| formula | space group | system | theory | remark | result |
|---|---|---|---|---|---|
| Ba₀.₅Pb₀.₅HfO₃/LaScO₃ heterojunction, strained to SrHfO₃ (001) | - | - | an ML model of a dielectric-dependent hybrid + spin-orbit coupling | this method failed a lab check | barrier height for electrons going from Ba₀.₅Pb₀.₅HfO₃ to LaScO₃ 1.46 eV |
| YScS₃ | Cmcm | (111) surface | ML-r2SCAN+rVV10 | - | ionization energy 6.11 eV |
| In7V4Se14 | P3 | - | ML-r2SCAN | - | estimated E_gap 0.00 eV |
| CaHg₃Zn₄Al₄As₄S₈ | R3m | - | ML-r2SCAN | - | formation energy from the elements -0.83 eV/atom |
| YSn2Pb | P4/mmm | (111) surface | ML-r2SCAN | - | electron work function 3.90 eV |
| Cu₂As/Ge(110) contact | - | - | ML-r2SCAN with HSE06 band edges | this method failed a lab check | Schottky barrier height for electrons 0.57 eV |
| Rh₃Te₂/InAlP₂(001) contact | - | - | ML-r2SCAN | - | interfacial energy γ 0.27 J m-2 |
| HfBe₃GeO₇ | P1̄ | - | ML-r2SCAN | - | total (electronic + ionic) dielectric constant 11.8 |
| Mg₂ZrRh | I4/mmm | - | ML-r2SCAN | - | ω_p 3.67 eV |
| La3CoSiS7 | P63 | - | ML-r2SCAN | - | total (electronic + ionic) dielectric constant 16.8 |
| LaAl4Si3 | R-3m | neutral Al vacancy, Al-rich | ML-r2SCAN | - | E_form 0.48 eV |
| S₁₅Se₈₅ glass | - | - | ML-r2SCAN+D3 | a learned potential made the glass | formation energy per atom (ΔE_f) 0.08 eV/atom |
| Cs₃B₆H₁₂Se₄Cl | P6₃mc | - | ML-r2SCAN | - | formation energy from the elements -0.55 eV/atom |
| Rh | Fm-3m | dilute Cr solute | ML-r2SCAN | - | E_sol relative to the pure solute element -0.57 eV |
| Zn₄Si₃GeO₁₂ | P1̄ | - | ML-r2SCAN | - | average linear thermal expansivity at T = 300 K 4.4 ppm/°C |
| Ge₁₇S₂₆Se₅₇ glass | - | - | ML-r2SCAN+D3 | a learned potential made the glass | formation energy per atom (ΔE_f) -0.07 eV/atom |
| Pm-3m K3OI(100) on Pca21 HfO2(110) | - | - | ML-r2SCAN+rVV10 | this method failed a lab check | work of separation 1.91 J m-2 |
| β-Al1.5In0.25Ga0.25O3/β-Al0.25In0.5Ga1.25O3 on β-Al0.5In0.5GaO3(001) | - | - | an ML model of a dielectric-dependent hybrid + spin-orbit coupling | this method failed a lab check | barrier height for holes going from β-Al₁.₅In₀.₂₅Ga₀.₂₅O₃ to β-Al₀.₂₅In₀.₅Ga₁.₂₅O₃ -0.39 eV |
| Ca₁₂Mg₁₈Be₅Cu₃₀ | P6₃/mmc | - | ML-r2SCAN | without LO-TO splitting | top zone-centre optical mode 419 cm-1 |
| SmPd₂As₂ | I4/mmm | - | ML-r2SCAN | - | formation energy from the elements -0.92 eV/atom |
| TlHgCd4O(OH)6F5 | Pm | (20-1) surface | ML-r2SCAN+rVV10 | - | E_surf 0.68 J m-2 |
| Mg₅FeB₆ | Immm | - | ML-r2SCAN | - | bulk modulus B 101 GPa |
| TeOS | P4/nmm | - | ML-HSE06 | - | estimated E_gap 0.99 eV |
| YFe₂ReP₃ | I4/mmm | - | ML-r2SCAN+rVV10 | - | modulus of elasticity in shear 91 GPa |
| Tl₂Sc₂PaSe₆ | C2/m | (201) surface, from the bulk band edges | ML-HSE06 | - | ionization energy 4.81 eV |
| NiSb on diamond(001) | - | - | ML-r2SCAN with HSE06 band edges | this method failed a lab check | Schottky barrier height for electrons 4.48 eV |
| YHoO3 | Ibca | - | ML-PBE0 | without LO-TO splitting | top zone-centre optical mode 602 cm-1 |
| PbZr₀.₂₅Ti₀.₇₅O₃/Ba₀.₅Pb₀.₅Hf₀.₂₅Ge₀.₇₅O₃ heterojunction, strained to SrSnO₃ (001) | - | - | an ML model of a dielectric-dependent hybrid + spin-orbit coupling | this method failed a lab check | barrier height for holes going from PbZr₀.₂₅Ti₀.₇₅O₃ to Ba₀.₅Pb₀.₅Hf₀.₂₅Ge₀.₇₅O₃ 0.54 eV |
| La₀.₃₄Si₀.₂₅Te₀.₂₂Sr₀.₁₉O₁.₆₄ glass | - | - | ML-r2SCAN with HSE06's shift | a learned potential made the glass; this method failed a lab check | estimated Tauc band gap 4.23 eV |
| La₉Mg₁₀Al₂Zn₂ | R3̄m | - | ML-r2SCAN | - | modulus of elasticity in shear 23.5 GPa |
| CaMg₆ZnNiPt₂ | I4/mmm | - | ML-r2SCAN | - | formation energy from the elements -0.47 eV/atom |
| Ba₂OTe(001) [P4/nmm] with a C(0001) [P6₃/mmc] overlayer | - | - | ML-r2SCAN+rVV10 | this method failed a lab check | work of separation 0.32 J m-2 |